Output of a DFT surrogate for possibly hypothetical materials (not calculations)

Compound; Symmetry; Functional; Ionisation energy [eV]
(1 1 1)-oriented Ba2H3F surface; Pmc21, #26; ML-r2SCAN meta-GGA; 4.14